Estimates, from a fitted model

# ML-estimated band gap [electronvolts]; ML-estimated melting point [K]; ML-estimated enthalpy of formation [eV/atom]
ZnTe0.97O0.03 | 2.04 1443 -0.61
Cd2GeSe4 | 1.83 1126 -0.56
CaHoO2(TeO3) | 3.94 1895 -2.72
Rb2VAg0.96Li0.04S4 | 1.80 969 -1.02
CsCuF3 | 3.39 964 -2.37
HfS0.5Se1.5 | 1.34 1642 -1.56
CuGa0.64In0.36Te2 | 1.17 1057 -0.35
Dy2Zn15Te12S6 | 1.74 1420 -0.82
Ba2CdO3 | 3.18 1681 -2.40
Sr3Y7Ru6RhO27 | 0.56 1916 -2.60
CdBiBr0.9I0.1O2 | 2.76 1137 -1.24
Cu2ZnGe0.74Si0.26S4 | 2.30 1303 -0.60
TaAgSe2S7 | 1.62 799 -0.39
Mg2PdO4 | 2.08 1802 -2.04
K2AgSb0.7As0.3 | 1.26 875 -0.42
K3MoO4F | 4.66 1059 -2.35
GdCl3O12 | 6.82 534 -0.71
LuS9I3 | 2.06 665 -0.39
AlSe | 2.32 1375 -0.98
LaOBiTe2 | 0.48 1351 -1.57
TlVAs2SO6 | 2.14 840 -1.50
Lu5InS9 | 2.47 1756 -2.00
NaGa0.12In0.88Se2 (I-42d, #122) | 2.55 1019 -0.95
SmMn4Cu3O12 | 0.69 1613 -1.85
Sr2Fe6H4O13 | 2.00 1321 -1.82
Ce1.8La0.2Te3 | 0.95 1800 -1.72
Eu2MnSi2Se6O | 2.23 1255 -1.49
Na2NiS2 | 1.26 1181 -0.96
K4Ta9P6O39 | 4.26 1666 -2.85
GaSb0.57As0.43 | 0.75 1102 -0.29
Cs2Gd2Cd2Ga2Se9 | 2.47 1273 -1.33
MnSb2S6 | 1.25 845 -0.37